Estimates, from a fitted model

For each compound: ML-estimated E_g [eV]; ML-estimated enthalpy of formation ΔH_f [eV per atom]; ML-estimated thermal conductivity κ [W/(cm K)]; ML-estimated linear thermal expansion coefficient [10⁻⁶/K]; ML-estimated volume per atom [Å³]
Na10ScBr3O5, 4.04, -1.9, 0.0176, 26.7, 18.2
Na4GaAsS5, 2.87, -1.0, 0.0102, 25.9, 22
Sr0.6Zn0.4Fe2As2 (I4/mmm), 0.32, -0.46, 0.0218, 16.5, 17.9
CaZn2P0.12As1.88, 1.26, -0.74, 0.0311, 14.7, 21
triclinic K3GePSe7 (P-1), 2.08, -0.78, 0.0068, 28.3, 29
In0.79Al0.21P, 1.92, -0.43, 0.118, 4.8, 24
As2I3O13Tl, 3.70, -0.73, 0.0125, 21.1, 15.7
Ag2Dy2As2S9, 2.08, -0.8, 0.0080, 12.6, 22
SrZr0.02Ti0.98N2, 1.61, -1.5, 0.064, 10.8, 14.6
triclinic La6ZrI10 (P-1), 0.50, -1.6, 0.0067, 22.4, 40
BaFeSSe, 0.75, -1.4, 0.0144, 12.9, 26
Y2Co2S5, 0.88, -1.5, 0.0209, 12.4, 19.2
Al1.3Co0.7O3, 3.02, -2.8, 0.091, 7.5, 9.2
SiAg2HgTe4, 0.90, -0.14, 0.00498, 8.2, 30
KSmSe2, 2.95, -2.0, 0.0255, 16.6, 30
RbPSe2, 1.99, -0.68, 0.0105, 31.6, 31
Si11.2C16.8H18N6, 4.05, -0.25, 0.093, 15.6, 11.6
KPr2Ag3S5, 2.13, -1.4, 0.0077, 15.2, 23
GaAu0.15Cu0.85O2, 2.26, -1.6, 0.0482, 7.8, 11.4
PdH8Cl6N2 (P4/mnc), 2.49, -0.64, 0.0158, 29.4, 14.2
Cs0.3K0.7YS2, 3.90, -2.2, 0.0280, 15.5, 27
Al0.15B0.85N (F-43m), 5.88, -1.3, 0.80, 2.3, 6.9
K2SnI4Cl2, 1.79, -1.2, 0.00471, 37.7, 38
F, 6.13, -0.22, 0.0233, 44.1, 15.2